{"formula": "junction between GaN and In0.25Al0.4375Ga0.3125N, strained to ZnO (0001)", "xc": "ML-HSE06+SOC", "remark": "this method failed a lab check", "VBO (GaN relative to In0.25Al0.4375Ga0.3125N) [eV]": 0.08}
{"formula": "junction between InP and HgxCd1−xS (x = 0.5625), strained to InP (110)", "xc": "ML-HSE06+SOC", "remark": "this method failed a lab check", "VBO (InP relative to Hg0.5625Cd0.4375S) [eV]": 0.39}
{"formula": "CdSe/Cd0.6875Mg0.3125Te on CdTe(110)", "xc": "ML-HSE06+SOC", "remark": "this method failed a lab check", "VBO (CdSe relative to Cd0.6875Mg0.3125Te) [eV]": -0.30}
{"formula": "junction between Ge1−xSnx (x = 0.09375) and Ge1−xSnx (x = 0.125), strained to GaAs (110)", "xc": "ML-HSE06+SOC", "remark": "this method failed a lab check", "VBO (Ge0.90625Sn0.09375 relative to Ge0.875Sn0.125) [eV]": -0.07}
{"formula": "junction between In0.625Ga0.375As0.6875P0.3125 and In0.1875Al0.6875Ga0.125Sb, strained to GaSb (001)", "xc": "ML-HSE06+SOC", "remark": "this method failed a lab check", "VBO (In0.625Ga0.375As0.6875P0.3125 relative to In0.1875Al0.6875Ga0.125Sb) [eV]": -0.30}
{"formula": "junction between InxAl1−xAs (x = 0.4375) and Al0.875Ga0.125As0.125P0.875, strained to GaSb (110)", "xc": "ML-HSE06+SOC", "remark": "this method failed a lab check", "VBO (In0.4375Al0.5625As relative to Al0.875Ga0.125As0.125P0.875) [eV]": 0.16}
{"formula": "CdS/In0.5Al0.5Sb on Hg0.375Cd0.625Te(001)", "xc": "ML-HSE06+SOC", "remark": "this method failed a lab check", "VBO (CdS relative to In0.5Al0.5Sb) [eV]": -1.31}
{"formula": "GaSb/In0.4375Ga0.5625As0.0625Sb0.9375 on GaSb(001)", "xc": "ML-HSE06+SOC", "remark": "this method failed a lab check", "VBO (GaSb relative to In0.4375Ga0.5625As0.0625Sb0.9375) [eV]": -0.11}
{"formula": "junction between ZnxCd1−xS (x = 0.1875) and InxAl1−xAs (x = 0.3125), strained to Ge (110)", "xc": "ML-HSE06+SOC", "remark": "this method failed a lab check", "VBO (Zn0.1875Cd0.8125S relative to In0.3125Al0.6875As) [eV]": -1.27}
{"formula": "In0.9375Ga0.0625As/AlAs0.625P0.375 on InP(001)", "xc": "ML-HSE06+SOC", "remark": "this method failed a lab check", "VBO (In0.9375Ga0.0625As relative to AlAs0.625P0.375) [eV]": 0.58}
{"formula": "junction between InxAl1−xP (x = 0.0625) and Al0.75Ga0.25As0.625P0.375, strained to GaAs0.5P0.5 (110)", "xc": "ML-HSE06+SOC", "remark": "this method failed a lab check", "VBO (In0.0625Al0.9375P relative to Al0.75Ga0.25As0.625P0.375) [eV]": -0.47}
{"formula": "junction between InxAl1−xAs (x = 0.125) and GaAs1−xPx (x = 0.3125), strained to GaAs (001)", "xc": "ML-HSE06+SOC", "remark": "this method failed a lab check", "VBO (In0.125Al0.875As relative to GaAs0.6875P0.3125) [eV]": -0.35}
{"formula": "In0.25Ga0.75P/In0.3125Al0.6875As on GaAs(001)", "xc": "ML-HSE06+SOC", "remark": "this method failed a lab check", "VBO (In0.25Ga0.75P relative to In0.3125Al0.6875As) [eV]": -0.15}
{"formula": "junction between AlxGa1−xP (x = 0.6875) and Al0.625Ga0.375As0.75Sb0.25, strained to GaAs0.1875P0.8125 (001)", "xc": "ML-HSE06+SOC", "remark": "this method failed a lab check", "VBO (Al0.6875Ga0.3125P relative to Al0.625Ga0.375As0.75Sb0.25) [eV]": -1.21}
{"formula": "In0.1875Al0.125Ga0.6875As0.875P0.125/In0.6875Ga0.3125As0.1875P0.8125 on InP(001)", "xc": "ML-HSE06+SOC", "remark": "this method failed a lab check", "VBO (In0.1875Al0.125Ga0.6875As0.875P0.125 relative to In0.6875Ga0.3125As0.1875P0.8125) [eV]": 0.28}
{"formula": "junction between In0.625Al0.125Ga0.25P and Zn0.5Mg0.5Se0.8125Te0.1875, strained to InP (001)", "xc": "ML-HSE06+SOC", "remark": "this method failed a lab check", "VBO (In0.625Al0.125Ga0.25P relative to Zn0.5Mg0.5Se0.8125Te0.1875) [eV]": 0.54}
{"formula": "junction between InxGa1−xSb (x = 0.1875) and InxGa1−xSb (x = 0.25), strained to In0.5Al0.5As (001)", "xc": "ML-HSE06+SOC", "remark": "this method failed a lab check", "VBO (In0.1875Ga0.8125Sb relative to In0.25Ga0.75Sb) [eV]": -0.02}
{"formula": "junction between GaAs and In0.5Al0.5As0.125P0.875, strained to GaAs (001)", "xc": "ML-HSE06+SOC", "remark": "this method failed a lab check", "VBO (GaAs relative to In0.5Al0.5As0.125P0.875) [eV]": 0.66}
{"formula": "junction between In0.3125Ga0.6875As0.375Sb0.625 and AlAs1−xSbx (x = 0.875), strained to GaSb (001)", "xc": "ML-HSE06+SOC", "remark": "this method failed a lab check", "VBO (In0.3125Ga0.6875As0.375Sb0.625 relative to AlAs0.125Sb0.875) [eV]": 0.36}
{"formula": "junction between CdS1−xTex (x = 0.75) and CdxMg1−xS (x = 0.125), strained to CdTe (001)", "xc": "ML-HSE06+SOC", "remark": "this method failed a lab check", "VBO (CdS0.25Te0.75 relative to Cd0.125Mg0.875S) [eV]": 1.24}
{"formula": "junction between InxGa1−xP (x = 0.8125) and AlxGa1−xAs (x = 0.875), strained to GaSb0.125P0.875 (001)", "xc": "ML-HSE06+SOC", "remark": "this method failed a lab check", "VBO (In0.8125Ga0.1875P relative to Al0.875Ga0.125As) [eV]": 0.11}
{"formula": "junction between In0.1875Al0.8125As0.8125P0.1875 and InxAl1−xAs (x = 0.0625), strained to InP (001)", "xc": "ML-HSE06+SOC", "remark": "this method failed a lab check", "VBO (In0.1875Al0.8125As0.8125P0.1875 relative to In0.0625Al0.9375As) [eV]": -0.01}
{"formula": "junction between ZnO and AlxGa1−xN (x = 0.25), strained to Al0.5625Ga0.4375N (10−10)", "xc": "ML-HSE06+SOC", "remark": "this method failed a lab check", "VBO (ZnO relative to Al0.25Ga0.75N) [eV]": 0.30}
{"formula": "junction between InxGa1−xAs (x = 0.625) and GaP1−xSbx (x = 0.5), strained to GaSb (001)", "xc": "ML-HSE06+SOC", "remark": "this method failed a lab check", "VBO (In0.625Ga0.375As relative to GaP0.5Sb0.5) [eV]": -0.27}